Properties predicted by machine learning for known or invented materials (not calculations):

When SrY2O4(100) with an YScO3(110) overlayer is calculated with ML-r2SCAN+rVV10 (remark: this method failed a lab check), the work of separation W_sep is 1.69 J/m2.
We ran ML-DFT (r2SCAN) on BiAsO2 [Cc] and found that its ion-clamped dielectric constant (r²SCAN) is 6.30.